Machine-learning estimates for known or invented materials (not first-principles results)

ML-r²SCAN run on amorphous 54.3Al₂O₃·18.1In₂O₃·27.6SnO₂ (remark: a learned potential made the glass) finished: ε(0) = 11.2
ML-r²SCAN run on amorphous 63.9Ta₂O₅·26.2SiO₂·9.8PbO (remark: a learned potential made the glass) finished: ε(0) = 15.5
ML-r²SCAN run on amorphous Ta₁₈Se₃₉S₄₃ (remark: a learned potential made the glass) finished: ε(0) = 11.0
ML-r²SCAN run on amorphous Bi60B20P16Hf4 oxide (remark: a learned potential made the glass) finished: ε(0) = 19.7
ML-r²SCAN run on amorphous 66.7SiO₂·29.2MgO·4.2Nb₂O₅ (remark: a learned potential made the glass) finished: ε(0) = 6.27
ML-r²SCAN run on amorphous As₁₂Sb₂₄Se₆₄ (remark: a learned potential made the glass) finished: ε(0) = 20.6
ML-r²SCAN run on amorphous Si70O30 oxynitride with 22% N (remark: a learned potential made the glass) finished: ε(0) = 4.72
ML-r²SCAN run on amorphous Al₀.₅₁Si₀.₄₉O₀.₅₅₂N₀.₇₉₅ (remark: a learned potential made the glass) finished: ε(0) = 8.7
ML-r²SCAN run on amorphous 78WO₃·22MgO (remark: a learned potential made the glass) finished: ε(0) = 9.8
ML-r²SCAN run on amorphous 61GeO₂·29TiO₂·10SiO₂ (remark: a learned potential made the glass) finished: ε(0) = 8.0
ML-r²SCAN run on amorphous Sr68Zn32 oxide (remark: a learned potential made the glass) finished: ε(0) = 13.4
ML-r²SCAN run on amorphous Ta50Sn28Zr22 oxide (remark: a learned potential made the glass) finished: ε(0) = 17.8
ML-r²SCAN run on amorphous 36.1Ta₂O₅·40.6GeO₂·14.3La₂O₃·9SiO₂ (remark: a learned potential made the glass) finished: ε(0) = 14.7
ML-r²SCAN run on amorphous Hf49Al28B23 oxynitride with 24% N (remark: a learned potential made the glass) finished: ε(0) = 14.3
ML-r²SCAN run on amorphous 47.1In₂O₃·38.2SnO₂·14.7ZrO₂ (remark: a learned potential made the glass) finished: ε(0) = 16.6
ML-r²SCAN run on amorphous Al₀.₅₅B₀.₂₈Si₀.₁₇O₀.₆₄₉N₀.₆₂₄ (remark: a learned potential made the glass) finished: ε(0) = 7.9
ML-r²SCAN run on amorphous 44WO₃·36SnO₂·20SiO₂ (remark: a learned potential made the glass) finished: ε(0) = 9.3
ML-r²SCAN run on amorphous 72.6SnO₂·18.5In₂O₃·8.9Ga₂O₃ (remark: a learned potential made the glass) finished: ε(0) = 14.8
ML-r²SCAN run on amorphous 24.3Ga₂O₃·39.2ZnO·25.7MgO·10.8In₂O₃ (remark: a learned potential made the glass) finished: ε(0) = 12.3
ML-r²SCAN run on amorphous 94.7WO₃·5.3Nb₂O₅ (remark: a learned potential made the glass) finished: ε(0) = 13.0
ML-r²SCAN run on amorphous B₀.₅₅Zr₀.₄₅O₁.₁₅N₀.₃₈₃ (remark: a learned potential made the glass) finished: ε(0) = 13.8
ML-r²SCAN run on amorphous Ca₀.₄₅In₀.₃₆Zr₀.₁₉O₀.₃₈₅N₀.₆₅₆ (remark: a learned potential made the glass) finished: ε(0) = 18.4
ML-r²SCAN run on amorphous In₁₈Ge₁₀As₃₇Te₃₅ (remark: a learned potential made the glass) finished: ε(0) = 22.9
ML-r²SCAN run on amorphous Sn49Ga33Ge18 oxide (remark: a learned potential made the glass) finished: ε(0) = 12.7